Machine-learning estimates, not calculations

Formula; Functional; Remark; Interfacial work of separation [J m-2]
Hf(0001) on a TiSi-terminated Ti₅Si₃(101̄1) substrate; surrogate r2SCAN+rVV10; this method has passed no lab check, and failed one on pairs that react; 3.55
R-3c AlF3(01-12) on I41/a HfGeO4(001); surrogate r2SCAN+rVV10; -; 1.53
orthorhombic Ag₃PS₄(010)/scheelite-type CaZnF₄(112); surrogate r2SCAN+rVV10; -; 0.57
cubic PdCu₃(110)/TiSi₂(010) (Cmcm); surrogate r2SCAN+rVV10; -; 3.96